Estimates, from a fitted model

compound | ML-estimated melting temperature T_m [kelvin]
Ir0.67Se1.94Te0.06: 1300
Rb12In2S9: 1100
H2Pb: 390
TeBr4: 450
F7O3V2Y: 780
AgSnI3: 560
AgAlCr4S8: 1600
Zr2.69Mn0.31: 1500
CeTe1.755S0.195: 1700
Cs3As2: 830
Cs10La3EuI18Cl3: 920
Mg3SeO6: 1700
RbN2: 700
LaSc3 (Fm-3m, No. 225): 1400
SiP3: 1100
Ca2Fe4As4PCo: 1400
RbNa2AlF6: 1200
Mn3Al2Cl2O5: 1500
Y3Sb4: 1700
CdCO2: 1100
DyRh2O2: 1900
Cr3S8: 1200
FeF2.94H0.06: 940
GdTe0.0045S1.007O0.0105: 2600
LiAlP2I10: 450
K2OsI6: 690
HgGa2: 390
GdSn2Ag2: 1200
LiGaW3Se8: 1300
YbNi: 1200
HoBe3F9: 950
NaLa6BiTe2S9: 1600